Estimates for ideal, clean interfaces

compound; method; remark; work of separation [J/m^2]
Re(10-11) (P63/mmc)/Cu3NbSe4(100) (P-43m) stack; estimated r2SCAN+rVV10; this method failed a lab check: work of separation; 2.13
Fe2B(211) (I4/mcm)/Ti(10-10) (P63/mmc) stack; estimated r2SCAN+rVV10; -; 5.18